Approximate values: calculated results with some random noise added.

If you need the transition level above valence band (+2/0) for a defect pair of N in an interstitial position and N in an interstitial position in 4H-carborundum (remark: the host may rearrange around N_i–N_i(+2)), approximate r²SCAN gives 1.04 eV.
Next is Mn on Ga's site next to interstitial N in wurtzite GaN (P63mc), where approximate r²SCAN puts the transition level above valence band (0/-1) at 2.18 eV.
At the approximate r²SCAN level, the transition level above valence band (+2/+1) for Ti at the Hf position in ordered Hf0.5Zr0.5O2 (Pc, #7, ordered alloy structure) (remark: the host may rearrange around Ti_Hf(+2)) is 0.24 eV.
The approximate PBE0 prediction for the transition level above valence band (-2/-3) of Ta on Hf's site next to interstitial N in monoclinic HfO2 (P21/c) (remark: Ta_Hf–N_i(-2) can rearrange into a lower defect; Ta_Hf–N_i can rearrange into a lower defect) is 5.1 eV.
If approximate HSE06 is used for Mn in an interstitial position in diamond cubic elemental silicon, the resulting transition level above valence band (+1/0) is 0.9 eV.
System: a defect pair of F in an interstitial position and F in an interstitial position in diamond cubic elemental silicon (Fd-3m, #227); functional: approximate HSE06; transition level above valence band (+2/0): -0.3 eV.
At the approximate r²SCAN level, the transition level above valence band (0/-2) for a defect pair of N at the O position and Sc at the Hf position in ordered Hf0.5Zr0.5O2 (Pc, #7, ordered alloy structure) is about 0.84 eV.
Approximate r²SCAN | S on C's site next to S on C's site in 4H-SiC (P63mc) (remark: S_C–S_C(+4) may not be converged) | transition level above valence band (+4/+3) | about 1.2 eV
We consider a defect pair of antisite B on the N sublattice and Be at the B position in h-boron nitride (P6_3/mmc, #194) (remark: B_N–Be_B(+1) may not be converged), for which the approximate PBE0 transition level above valence band (+1/0) is 1.42 eV.
System: Y on Al's site next to interstitial N in wurtzite AlN (P63mc); functional: approximate HSE06; transition level above valence band (-1/-3): 4.95 eV.
We report the approximate HSE06 transition level above valence band (-1/-2) for As on Te's site next to a vacancy of Cd in zinc-blende CdTe (F-43m) (remark: the host may rearrange around As_Te–v_Cd(-1); As_Te–v_Cd can rearrange into a lower defect) as 1.15 eV.
If approximate r²SCAN is used for a defect pair of C at the O position and C at the O position in alpha-quartz silicon(IV) oxide (P3_221, #154) (remark: the host may rearrange around C_O–C_O(+2)), the resulting transition level above valence band (+2/0) is about 2.00 eV.
When Mg on Si's site next to interstitial F in 4H-SiC (P63mc) is treated with approximate r²SCAN, the transition level above valence band (-1/-3) is 1.65 eV.
System: Ca at the Ga position in wurtzite gallium mononitride (P6_3mc, #186); functional: approximate r²SCAN; transition level above valence band (0/-1): 0.14 eV.
The transition level above valence band (+3/+1) for a defect pair of antisite Si on the N sublattice and O in an interstitial position in beta-trisilicon tetranitride (remark: Si_N–O_i(+3) can rearrange into a lower defect; the host may rearrange around Si_N–O_i(+3); Si_N–O_i(+1) can rearrange into a lower defect; the host may rearrange around Si_N–O_i(+1); Si_N–O_i can rearrange into a lower defect), according to approximate PBE0, is about 1.4 eV.
In this work, the transition level above valence band (0/-1) for a defect pair of Ti at the Hf position and a missing O atom in baddeleyite-type hafnium dioxide at the approximate HSE06 level is about 4.6 eV.
